Machine-learning estimates, not calculations

The iron–scandium complex (Fe(Si)–Sc(Si)) in 4H-CSi was studied in ML-HSE (remark: shallow levels aren't counted), where its transition level above valence band (+1/0) equals 0.24 eV.